compound	method	remark	electron barrier from the semiconductor into the insulator [eV]
amorphous Ta0.6Ti0.4O1.97N0.22 on GaN	ML-r²SCAN with hybrid band edges	a learned potential made the glass; this method failed a lab check	0.8
amorphous Ge₀.₇Er₀.₃O₁.₈₅ on a 4H-SiC substrate	ML-r²SCAN with hybrid band edges	a learned potential made the glass; this method failed a lab check; 4f levels left out	0.1
amorphous B₀.₅Hf₀.₅O₁.₅N₀.₁₇ on a GaN substrate	ML-r²SCAN with hybrid band edges	a learned potential made the glass; this method failed a lab check	2.6
amorphous Al₀.₈P₀.₂O₁.₇ on a Ge substrate	ML-r²SCAN with hybrid band edges	a learned potential made the glass; this method failed a lab check	3.5
amorphous Y₂O₃ on an InAlAs₂ substrate	ML-r²SCAN with hybrid band edges	a learned potential made the glass; this method failed a lab check	1.6
amorphous Y0.7Al0.3O1.5 on InGaAs2	ML-r²SCAN with hybrid band edges	a learned potential made the glass; this method failed a lab check	2.8
amorphous Be₀.₈Zr₀.₂O₁.₂ on a MoS₂ monolayer substrate	ML-r²SCAN with hybrid band edges	a learned potential made the glass; this method failed a lab check	3.0
amorphous Ta0.6Sn0.4O1.4N0.6 on 4H-SiC	ML-r²SCAN with hybrid band edges	a learned potential made the glass; this method failed a lab check	-0.5
amorphous Hf₀.₇Y₀.₃O₁.₈₅ on an InAlAs₂ substrate	ML-r²SCAN with hybrid band edges	a learned potential made the glass; this method failed a lab check	1.9
amorphous Sn0.7Hf0.3O2 on Ge	ML-r²SCAN with hybrid band edges	a learned potential made the glass; this method failed a lab check	0.1
amorphous Nb₀.₉Pt₀.₁O₂.₄₅ on a WS₂ monolayer substrate	ML-r²SCAN with hybrid band edges	a learned potential made the glass; this method failed a lab check	-0.1
amorphous Mg₀.₅B₀.₅O₁.₀₇N₀.₁₂ on a 4H-SiC substrate	ML-r²SCAN with hybrid band edges	a learned potential made the glass; this method failed a lab check	1.5
amorphous Ho2Zn2O5 on 4H-SiC	ML-r²SCAN with hybrid band edges	a learned potential made the glass; this method failed a lab check; 4f levels left out	-0.9
amorphous Zr0.6Ge0.4O2 on GaN	ML-r²SCAN with hybrid band edges	a learned potential made the glass; this method failed a lab check	1.6
amorphous Tb₀.₇Nb₀.₃O₁.₈ on a Ga₂AsSb substrate	ML-r²SCAN with hybrid band edges	a learned potential made the glass; this method failed a lab check; 4f levels left out	1.9
amorphous B0.8Al0.2O1.5 on InAlAs2	ML-r²SCAN with hybrid band edges	a learned potential made the glass; this method failed a lab check	3.7